# ML estimates

formula; symmetry; case; method; remark; result
ZrOs on 3C-SiC(110); -; -; ML-r2SCAN; -; interfacial energy γ 1.90 J/m²
AsGeRu2Y; I4mm; -; ML-r2SCAN; -; shear modulus 81 GPa
B2H8Sr(10-11) slab; P3112; from the bulk band edges; ML-HSE06; -; ionization potential (IP) 8.62 eV
ClHO6P2Rb2; P-62m; -; ML-r²SCAN+rVV10; -; shear modulus 13.0 GPa
Ac2F5I; Immm; -; ML-HSE06; -; predicted band gap 5.58 eV
O5PdSr2Zn; Cmc21; La-for-Sr substitution (La_{Sr}); ML-HSE06; further charges may be stable; (0/+1) level relative to the valence band maximum 1.53 eV
SiO2–Al2O3 glass (85.1 mol% SiO2, 14.9 mol% Al2O3); -; -; ML-r2SCAN; a learned potential made the glass; formation energy per atom (ΔE_f) -2.94 eV atom⁻¹
CuO4Ra2Sc(102) slab; P4/mmm; from the bulk band edges; ML-r2SCAN; -; ionization potential (IP) 3.88 eV
Cu3Au(111) on WO3(010) (monoclinic tungsten trioxide structure); -; -; ML-r²SCAN+rVV10 with HSE06 band edges; -; Schottky barrier height for electrons 0.04 eV
PtSi64; R-3m; H interstitial (H_{i}); an ML model of the study of a defect (r²SCAN, against HSE06's band edges); further charges may be stable; defect formation energy for a midgap Fermi level, minimized over the allowed atomic chemical potentials 1.52 eV
AgGeO5Sb; C2/c; Al-for-Ge substitution (Al_{Ge}), in the growth that favours it most; ML-r²SCAN with HSE06 band edges; further charges may be stable; formation energy with the Fermi level at midgap 0.92 eV
NbNi6S2; I4mm; -; ML-r2SCAN; -; predicted band gap 0.00 eV
Bi0.5La0.5LuO3/SrTi0.75Hf0.25O3, pseudomorphic on KTaO3(001); -; -; an ML model of a dielectric-dependent hybrid with spin–orbit coupling; this method failed a lab check; conduction band step from La0.5Bi0.5LuO3 to SrHf0.25Ti0.75O3 -1.22 eV
TiPtSn(110)/LaYO3(001) junction; -; -; ML-r²SCAN+rVV10; this method failed a lab check; ideal work of separation (W_sep) 2.43 J/m²
AlLa7Ni2; P4/mbm; -; ML-r2SCAN; -; Drude plasma energy ħΩ_p 2.15 eV
Cr5Mo3(001) slab; Cmmm; -; ML-r2SCAN; -; surface energy γ 2.81 J/m²